# Predictions of a model fitted to DFT for real and hypothetical materials

Crystal  Space group  Method  Static dielectric constant
Na2MoO4  No. 148  ML-DFT (r2SCAN)  4.88
B2MnPt2O8  No. 5  ML-r²SCAN+U, with HSE06's ε∞  10.0
BaO2  No. 139  ML-PBE0  15.6
MgBeSe2  No. 129  ML-r²SCAN and r²SCAN+rVV10  11.9
RbNa2TiFeAu2S5  No. 63  ML-r²SCAN+rVV10  13.4
C11H8Br3O7Re  No. 2  ML-r²SCANh  4.33
ScTaO4  No. 12  ML-r²SCAN0  14.0
SrRuO4  No. 141  ML-r²SCAN and HSE06  8.9
CaNi2ZnF8  No. 33  ML-r²SCAN and HSE06  6.6
MgMn2F6  No. 148  ML-r²SCAN+U and HSE06  5.47
BaPa2Ta2PbO12  P3  ML-DFT (r2SCAN)  36.1
RbAlBi3PO5  No. 35  ML-DFT (r2SCAN)  16.8
Al5As3S3  No. 87  ML-hybrid DFT (HSE06)  8.4
AgF2  Cmc21  ML-DFT (r2SCAN)  8.5
BaCr2PaO8  P-1  ML-r²SCAN+U  15.3
Al2SnGeF14  No. 152  ML-DFT (r2SCAN)  4.95
Cs3VSe4  I-43m  ML-DFT (r2SCAN)  7.2
MgSr3Te4  Pm-3m  ML-r²SCAN and r²SCAN+rVV10  18.9
H2MgSi3O8  No. 4  ML-hybrid DFT (HSE06)  5.05
Tl9GaTi3O12  No. 4  ML-DFT (r2SCAN)  19.2
K3RbMg4H12  C2/c  ML-DFT (r2SCAN)  9.1
CaZn3O4  No. 38  ML-DFT (r2SCAN)  9.4
AgLiIn2S4  No. 82  ML-DFT (r2SCAN)  8.5
Ca3WO6  P21/c  ML-PBEsol+U  26.1
VC10O6N3H8  No. 5  ML-r²SCAN+U  4.78
LaY2In6PO16  No. 99  ML-DFT (r2SCAN)  19.1
MgMoO4  No. 71  ML-DFT (r2SCAN)  6.9
NaCrTiO4  No. 11  ML-r²SCAN and r²SCAN+rVV10  15.4
LiMgAlAs2  No. 15  ML-DFT (r2SCAN)  15.2
AlMo2O7F  No. 13  ML-DFT (r2SCAN)  14.6
EuMgSnTe4  Ama2  ML-PBEsol+U  13.4
Li2TaNbO6  No. 99  ML-r²SCAN+U and HSE06  30.9